Neural-network predictions

When FeGa$_{7}$Ag$_{8}$O$_{16}$ (R$\bar{3}$m, rhombohedral) is calculated with ML-HSE, the predicted band gap is 2.12 eV.
When HgAgBr$_{3}$ (P2$_{1}$/m, monoclinic) is calculated with ML-HSE, the predicted band gap is 2.31 eV.
We ran ML-HSE on NdRb$_{3}$Sb$_{2}$O$_{6}$ (P$\bar{3}$m1, trigonal) (remark: 4f levels left out) and found that its predicted band gap is 3.98 eV.
We ran ML-HSE on PdNdKO$_{3}$ (C2/m, monoclinic) (remark: 4f levels left out) and found that its predicted band gap is 2.17 eV.
When BaLa2PdO5 (Immm) is calculated with ML-GW (G₀W₀@r2SCAN), the predicted band gap is 3.23 eV.
We ran ML-HSE on Ag2AuTaS4 (Pmn21) and found that its predicted band gap is 2.13 eV.
When Sc3Fe2Ga3O12 (Ia-3d) is calculated with ML-HSE, the predicted band gap is 4.01 eV.
We ran ML-DD-r2SCANH with spin-orbit coupling on Ba(OH)$_{2}$·H$_{2}$O (R3, rhombohedral) and found that its predicted band gap is 8.39 eV.
We ran ML-HSE on InCsTe$_{2}$ (C2/c, monoclinic) and found that its predicted band gap is 2.27 eV.
We ran an ML model of an optimally tuned hybrid with spin-orbit coupling on SnMgAlLuO$_{6}$ (R3, rhombohedral) and found that its predicted band gap is 6.40 eV.
We ran ML-HSE on ZnCd$_{2}$K$_{3}$F$_{9}$ (P$\bar{3}$m1, trigonal) and found that its predicted band gap is 5.46 eV.
When Cr$_{3}$ScMg$_{2}$S$_{8}$ (P$\bar{1}$, triclinic) is calculated with ML-HSE06+D3, the predicted band gap is 2.47 eV.